Q: What does ML-r²SCAN+rVV10 with HSE06 band edges give for 1L ZrSe2 supported on Sb (01-12) (remark: this method failed a lab check)?
A: The barrier height ΦBn is 0.23 eV.

Q: What does ML-r²SCAN give for Nb2HfN3 (#189)?
A: The G-modulus is 187 GPa.

Q: What does ML-r²SCAN+rVV10 give for ThIr5 (10-10) (P6/mmm) on top of SrMg2As2 (10-11) (P-3m1) (remark: this method failed a lab check)?
A: The separation work is 1.90 J m⁻².

Q: What does ML-r²SCAN give for neutral V_Ga in Ga4Ag4Ca3 (#217) (Ga-rich)?
A: The formation energy is 1.30 eV.

Task: estimate the ML-r²SCAN result for ZnBe2Sc3CsF16 (#182).
Answer: electron effective mass m* 21.2 m0

Q: What does ML-r²SCAN give for the Pt3Hf2 (11-26) surface (#167)?
A: The WF is 4.08 eV.

Task: estimate the ML-r²SCAN+rVV10 result for dilute O_C in C (#194).
Answer: E_sol relative to the pure solute element 3.23 eV

Q: What does ML-r²SCAN give for LaZr3N5 (Cmcm)?
A: The static εr is 63.5.